ML estimates for real and hypothetical materials (not simulated directly)

ML-r²SCAN run on ScRh5Ga7 in Imm2 finished: plasma frequency ωp = 3.2 eV
ML-r²SCAN run on Li18Mn5Sb6As7 in Pmmm finished: plasma frequency ωp = 1.9 eV
ML-r²SCAN run on Au6PdTa2Th3Y6 in I-43m finished: plasma frequency ωp = 2.1 eV
ML-r2SCAN+rVV10 run on AgCuBa2P2 in P-6m2 finished: plasma frequency ωp = 0.7 eV
ML-r²SCAN run on Al2Ni3Ge2 in R-3m finished: plasma frequency ωp = 5.2 eV
ML-r²SCAN run on Ge3MoZn2 in P4/mmm finished: plasma frequency ωp = 4.6 eV
ML-r2SCAN+rVV10 run on Ga3Ni4Sb in Im-3m finished: plasma frequency ωp = 5.8 eV
ML-r²SCAN run on Mg2Pd4SnBi in R-3m finished: plasma frequency ωp = 5.6 eV
ML-r²SCAN run on SrCaAuGa in Amm2 finished: plasma frequency ωp = 3.8 eV
ML-r²SCAN run on Zn3Ag5 in I4/mcm finished: plasma frequency ωp = 6.8 eV
ML-r2SCAN, from the Fermi surface run on Ag4CuMg3 in I4/mmm finished: mean plasma frequency = 8.1 eV
ML-r²SCAN run on SrZrMn9P3 in P21212 finished: plasma frequency ωp = 1.3 eV
ML-r²SCAN run on Sc7Y21La3Sr in I4/mmm finished: plasma frequency ωp = 1.6 eV
ML-r²SCAN run on In2Rh2La5 in Cmce finished: plasma frequency ωp = 2.2 eV
ML-r²SCAN run on CoInAl3Ti in P3m1 finished: plasma frequency ωp = 3.0 eV
ML-r²SCAN run on Ni5Co2TiSc8 in P1 finished: plasma frequency ωp = 2.5 eV
ML-r²SCAN run on Mo2Ga3Ti8N10 in I2_12_12_1 finished: plasma frequency ωp = 2.9 eV
ML-r²SCAN run on In3MgCa3 in C2/m finished: plasma frequency ωp = 3.1 eV
ML-r²SCAN run on PdSrSi3 in P2/m finished: plasma frequency ωp = 4.3 eV
ML-r²SCAN run on Co3Ni9B24Os32 in Cmm2 finished: plasma frequency ωp = 2.6 eV
ML-r²SCAN run on PdMg in P4/mmm finished: intraband plasma energy at the r2SCAN level = 7.5 eV
ML-r²SCAN run on Pt12Pd3Co in P4/mmm finished: plasma frequency ωp = 5.9 eV
ML-r²SCAN run on IrLa5Y4 in I4/mmm finished: plasma frequency ωp = 2.8 eV
ML-r²SCAN run on Zn4AlSr2Ge3 in P-4m2 finished: plasma frequency ωp = 4.2 eV